Estimates for ideal, clean interfaces

Calculations on Pt2Te3 (0001) (R-3m) deposited on LaPb3 (111) (Pm-3m) with ML-estimated r²SCAN+rVV10 yield a work per unit area to separate the interface into two free surfaces of 0.8 J/m^2.
Calculations on R-3m NaHF2(11-20) on Ia-3 Tm2O3(110) with ML-estimated r²SCAN+rVV10 yield a work per unit area to separate the interface into two free surfaces of 1.3 J/m^2.
With ML-estimated r²SCAN+rVV10, we obtain for Ti5Si3 (0001) (P63/mcm) deposited on NbGa3 (101) (I4/mmm) a work per unit area to separate the interface into two free surfaces of 3.4 J/m^2.
Calculations on Ba2HfS4 (101) (I4/mmm) deposited on BaTiO3 (100) (P4mm) with ML-estimated r²SCAN+rVV10 yield a work per unit area to separate the interface into two free surfaces of 0.8 J/m^2.
With ML-estimated r²SCAN+rVV10, we obtain for CsCuO (100) (Cmcm) deposited on ScAlCO (01-12) (R-3m) a work per unit area to separate the interface into two free surfaces of 1.1 J/m^2.
With ML-estimated r²SCAN+rVV10, we obtain for RhTe (10-11) (P63/mmc) deposited on SrY2O4 (100) (Pnma) (remark: this method failed a lab check: work of separation) a work per unit area to separate the interface into two free surfaces of 0.7 J/m^2.
Calculations on V2C (010) (Pbcn) deposited on NiSi (001) (Pnma) with ML-estimated r²SCAN+rVV10 yield a work per unit area to separate the interface into two free surfaces of 4.3 J/m^2.
Calculations on Re (0001) in contact with Al-terminated V2AlC (0001) (211 MAX type) with ML-estimated r²SCAN+rVV10 (remark: this method has passed no lab check, and failed one on pairs that react) yield a reversible work per unit area to separate the interface into two free surfaces of 4.3 J/m^2.